Compound; Method; Remark; Interfacial work of separation [J/m²]
trigonal SrZn2As2(0001) grown on trigonal SrMg2As2(0001), fit 2; ML-r2SCAN+rVV10; this method failed a lab check; 1.0
cubic LiI(110) grown on tetragonal Ca4Sb2O(001); ML-r2SCAN+rVV10; this method failed a lab check; 0.5
cubic NaF(100) grown on trigonal Pr2O3(0001), fit 2; ML-r2SCAN+rVV10; this method failed a lab check; 0.5
hexagonal WC(10-10) grown on tetragonal CaHBr(001); ML-r2SCAN+rVV10; this method failed a lab check; 0.2
R-3c IrF3(10-11) on P-3m1 Ho2O2Se(0001); ML-r2SCAN+rVV10; this method failed a lab check; 2.0
cubic BaF2(110) grown on orthorhombic GeSe(100); ML-r2SCAN+rVV10; this method failed a lab check; 0.3
cubic FeNi3(110) grown on tetragonal Cr5B3(101); ML-r2SCAN+rVV10; this method failed a lab check; 5.2
cubic KBr(110) grown on tetragonal BaO2(110); ML-r2SCAN+rVV10; this method failed a lab check; 0.4
hexagonal Ti2AlN(0001) grown on rhombohedral RbYS2(11-20); ML-r2SCAN+rVV10; this method failed a lab check; 1.5
cubic GaSb(111)A grown on cubic VN(100); ML-r2SCAN+rVV10; this method failed a lab check; 0.9
cubic Pb(100) grown on hexagonal Hf3Al3C5(0001); ML-r2SCAN+rVV10; this method failed a lab check; 1.8
cubic K2Te(111) grown on orthorhombic RuSb2(110); ML-r2SCAN+rVV10; this method failed a lab check; 0.3
orthorhombic Ag3AsS4(010) grown on tetragonal Cu2ZnSnS4(100); ML-r2SCAN+rVV10; this method failed a lab check; 0.5
rhombohedral MgTiO3(0001) grown on tetragonal In(110); ML-r2SCAN+rVV10; this method failed a lab check; 0.8
cubic CdS(110) grown on rhombohedral RbPrSe2(10-11), fit 2; ML-r2SCAN+rVV10; this method failed a lab check; 0.5
tetragonal NbAs(101) grown on tetragonal AgGaS2(110); ML-r2SCAN+rVV10; this method failed a lab check; 1.6
hexagonal Ti5Si3(0001) grown on tetragonal CoPt(101); ML-r2SCAN+rVV10; this method failed a lab check; 4.4
tetragonal LaSF(001) grown on cubic NiSi2(110); ML-r2SCAN+rVV10; this method failed a lab check; 0.8
cubic Au(111) grown on rhombohedral RbHoO2(10-14); ML-r2SCAN+rVV10; this method failed a lab check; 0.8
trigonal Ag2F(10-10) grown on cubic TiC(100); ML-r2SCAN+rVV10; this method failed a lab check; 1.8
hexagonal C(0001) grown on cubic LaAlO3(110); ML-r2SCAN+rVV10; this method failed a lab check; 0.3
cubic Ac(110) grown on trigonal La2O2S(0001); ML-r2SCAN+rVV10; this method failed a lab check; 1.0
cubic Al(111) grown on cubic Y2O3(110); ML-r2SCAN+rVV10; this method failed a lab check; 1.2
P-3m1 Ta2C(10-10) on Pnma LaYO3(001); ML-r2SCAN+rVV10; this method failed a lab check; 2.7